Task: estimate the ML-DFT-HSE06 result for InSiS3 (I222).
Answer: estimated band gap 2.59 eV

Q: What does ML-DFT-HSE06 give for the (001) surface of Nd4Nb7Al3Cu22O40 (P-1) (from the bulk band edges) (remark: 4f levels left out)?
A: The ionization potential is 5.77 eV.

Task: estimate the ML-DFT-HSE06 result for KBaZnInO4 (I-4).
Answer: estimated band gap 3.21 eV

Task: estimate the ML-DFT-r2SCAN result for IrMnIn2 (Cmcm).
Answer: energy of formation -0.19 eV per atom

Task: estimate the ML-r2SCAN+rVV10 result for Mg12AsTe10I (Pmm2).
Answer: bulk modulus 36.5 GPa

Q: What does an ML model of the study of adsorption in HSE06 (starting from r2SCAN's structures) give for the (10-3) surface of monoclinic SrNb2O6?
A: The adsorption energy of H by HSE06 is 0.59 eV.

Q: What does ML-RPBE give for the (010) surface of Ir2MnSn (Cmcm)?
A: The adsorption energy of N by RPBE is 0.04 eV.

Q: What does ML-DFT-r2SCAN give for the (110) surface of KFe2GeN (Cmcm)?
A: The work function is 2.49 eV.

Q: What does ML-RPBE give for the (102) surface of TaMo7 (P4/mmm)?
A: The adsorption energy of N by RPBE is -1.63 eV.

Q: What does ML-r2SCAN+rVV10 give for B2O3/TiO2-doped BaO glass (4.2 mol% B2O3 and 4.2 mol% TiO2) (remark: a learned potential made the glass)?
A: The Young's modulus is 37.5 GPa.

Q: What does an ML model of a learned potential give for SiO2/Y2O3/Sc2O3-doped Al2O3 glass (14.8 mol% SiO2, 3.7 mol% Y2O3 and 3.7 mol% Sc2O3)?
A: The density is 3.03 g/cm³.

Q: What does an ML model of a dielectric-dependent hybrid + spin-orbit coupling give for β-Al0.75Ga1.25O3/β-Al0.75In0.5Ga0.75O3 on β-Al1.5In0.5O3(010) (remark: this method failed a lab check)?
A: The electron barrier from the first layer into the second is -0.84 eV.